Machine-learning estimates, not calculations

Task: estimate the surrogate HSE06 result for B on Hf's site next to interstitial Cu in monoclinic HfO2 (P21/c) (remark: shallow levels aren't counted).
Answer: trap depth Ec − Et (2+/+) 4.81 eV